A fitted model's guesses for materials that may not exist:

[ML-r2SCAN+rVV10] Ni(111) on a Si-terminated V3Si(111) substrate (remark: this method failed a lab check): work of separation = 4.3 J m-2